Estimates, from a fitted model

Table. ML-estimated bulk modulus B [GPa].
Ni3P2S8 = 28.0
O17P2Sc5Y3 = 161
Tb0.8Sm0.2ZrGe (terbium samarium zirconium germanide) [P4/nmm] = 84
BiH3 = 13.4
HgS0.35Se0.65 = 57
Ti-W-Al-Ni compound Ti0.858W0.3Al0.828Ni0.016 = 142
Tl3Pb2I7 (thallium lead iodide) = 14.9
Ca2NiO6Te = 151
CaTcH9 = 28.8
calcium metaplumbate = 130
magnesium germanium arsenide = 63
AlCsGe2O6 = 61
Gd(FeGe)6 = 147
Cr-Er-Fe compound Cr2ErFe = 106
Sc2PbO4 = 127
Zr-In-Ru-Co compound ZrInRuCo [F-43m] = 177
Ti0.459Ni0.081Ta0.22V0.24C = 272
MnBi6MoO13 = 62
Ni3Sb7 (nickel antimonide) = 99
C2FeK2O6 = 55
Gd2AlCoO6 (gadolinium aluminum cobalt oxide) = 197
Na5RuI3O12 = 36.8
SrGd2Fe2O7 = 160
EuMoO4 = 89
KHCl2 = 15.1
Ni8P41 (nickel phosphide) = 94
OsP = 263
NiGe(OH)6 = 71
KYMn2Zn6Te10 = 33.8
GeO13V4Zn = 61
Ca2Y(CuO2)4 = 122
AsMnSe3 = 32.6